Formula, Space group, Case, Functional, Remark, Result
O₅SbV, P2₁/c, "antimony self-interstitial, under the most favorable growth conditions for the defect", ML-r2SCAN with HSE06 band edges, further charges may be stable, midgap formation energy -0.04 eV
amorphous SiAsTeS (atomic ratio Si:As:Te:S = 10:7:65:18), -, -, ML-r2SCAN+D3, a learned potential made the glass, E_form -0.05 eV atom⁻¹
At₃Ga₁₅In₄Zn₇, I4/mmm, (1 0 0) surface plane, ML-RPBE, -, DFT (RPBE) adsorption energy for N* 0.51 eV
Ba₂Na₅Se₆Y, C2/m, -, ML-r2SCAN meta-GGA, -, formation enthalpy -1.78 eV atom⁻¹
Ge₆O₈Si, F4̄3m, "(1 1 0) surface plane, from the bulk band edges", ML-r2SCAN meta-GGA, -, ionization potential 5.53 eV
xenotime HoO₄P, -, -, ML-r2SCAN meta-GGA, -, static ε_r 8.5
amorphous GeSbTe (atomic ratio Ge:Sb:Te = 31:12:57), -, -, ML-r2SCAN+D3, a learned potential made the glass, E_form 0.03 eV atom⁻¹
TiB in contact with O-terminated diamond(001), -, -, ML-r2SCAN with HSE06 band edges, this method failed a lab check, n-type barrier height 3.22 eV
Mg2InGaS5, P63/mmc, -, ML-r2SCAN meta-GGA, -, optical dielectric constant calculated with r2SCAN 5.27
LaLu₀.₂₅Al₀.₇₅O₃/Pb₀.₅Sr₀.₅SnO₃ on SrTiO₃(001), -, -, an ML model of a dielectric-dependent hybrid+SOC, this method failed a lab check, conduction band offset ΔE_c (positive if lower in the first layer) -2.44 eV
trigonal F₆GeK₂, -, cerium replacing germanium, ML-DD-RSH-CAM, further charges may be stable, E(0/−1) - E_VBM 9.09 eV
amorphous Te57Fe43 oxide, -, -, ML-r2SCAN with HSE06's shift, a learned potential made the glass; this method failed a lab check, predicted Tauc bandgap E_g 3.55 eV
"amorphous Al–La–Ga–O (16.8 at.% Al, 12.8 at.% La, 10.4 at.% Ga and 60 at.% O)", -, -, ML-r2SCAN+rVV10, a learned potential made the glass, E_form -3.11 eV atom⁻¹
Zn, P6₃/mmc, Rh in dilute solid solution, ML-r2SCAN meta-GGA, -, solution energy referenced to the solute's elemental chemical potential -0.95 eV
Al₄Ga₄La₁₂PrSn₂, I4mm, -, ML-HSE06 hybrid DFT, 4f levels left out, predicted E_g 0.00 eV
OsPdSe₃, Pna2₁, -, ML-r2SCAN+rVV10, -, formation enthalpy -0.21 eV atom⁻¹